ML-HSE06+SOC predicts that the GeSn (Sn fraction 0.125)/SiGe (Ge fraction 0.1875) heterojunction, (001) orientation, at the in-plane lattice constant of GaAs (remark: this method failed a lab check) has a valence band offset (Ge0.875Sn0.125 relative to Si0.8125Ge0.1875) of 0.77 eV.